Predictions of a model fitted to DFT (not simulated directly)

Formula & Space group & Case & Functional & Remark & Result \\
\hline
crystalline Ta$_3$SiTc$_4$ on top of a-Al$_2$O$_3$ & - & - & ML-r2SCAN & a learned potential made the glass & unrelaxed work of separation 2.41 J/m² \\
monolayer HfSe2 on RhTe2 & - & - & ML-r2SCAN+rVV10 & - & unrelaxed work of separation 0.28 J/m² \\
Mg$_2$Cd$_3$Ge$_3$Te$_8$ & P-1 & - & ML-r2SCAN & - & electronic permittivity by r2SCAN 10.9 \\
Pt$_2$Sn$_3$/H-terminated diamond(110) interface & - & - & ML-r2SCAN with HSE06 band edges & this method failed a lab check & electron barrier 4.91 eV \\
SrMg$_3$Ag$_4$Bi$_4$F$_{24}$ & P-1 & - & ML-r2SCAN & - & formation energy -2.72 eV per atom \\
VS$_2$ contact to monolayer Bi$_2$Te$_3$ & - & - & ML-r2SCAN+rVV10 with HSE06 band edges & this method failed a lab check & electron barrier 0.26 eV \\
amorphous Zn84In11Al5 oxide & - & - & ML-r2SCAN+rVV10 & a learned potential made the glass & Young's modulus 93 GPa \\
CsFrLa$_8$O$_{12}$F$_2$ & P-1 & - & ML-r2SCAN & - & electron effective mass 0.85 electron masses \\
Ca4TeO7 & F-43m & - & ML-r2SCAN & - & mean lattice thermal conductivity with one isotope of each element at 300 K by the Boltzmann equation in r2SCAN 6.6 W/(m K) \\
SrHf2In6O14 & P213 & - & ML-r2SCAN & - & electron effective mass 0.32 electron masses \\
Ti$_4$TaC$_5$ & I4/m & (001)-oriented surface & ML-r2SCAN & - & surface energy 1.73 J/m² \\
non-crystalline 70.9Ta$_2$O$_5$·29.1ZrO$_2$ & - & - & ML-r2SCAN+rVV10 & a learned potential made the glass & density 7.27 g/cm³ \\